Estimated by a model fitted to DFT

Task: estimate the surrogate HSE06 result for a Fe_Si substitution beside Cd replacing a Si atom in alpha-quartz SiO2 (remark: shallow levels aren't counted).
Answer: transition level below conduction band (+1/0) 7.03 eV